Estimated by a model fitted to DFT

4H-SiC, P replacing a C atom beside Bi at a Si site; ML-estimated HSE06; equilibrium binding energy at the valence band's top: -0.66 eV
w-AlN, Zn on Al's site next to interstitial Be; surrogate HSE06; binding energy with the Fermi level at the valence band's top: 0.73 eV
monoclinic HfO2, nearest-neighbour configuration of Mn at a site normally held by Hf and the Lu_Hf substitutional defect; surrogate HSE06; binding energy in the neutral charge state: 0.99 eV
alpha-Al2O3 (R-3c), P_Al substitutional defect with Ga substituting for Al as its nearest neighbour; ML-predicted HSE06; binding energy for all-neutral constituents: 0.13 eV